Approximate values from a learned model for materials that may not exist

compound, space group, theory, v_t [km s⁻¹]
Hf2N2S, P-3m1, ML-r2SCAN, 3.0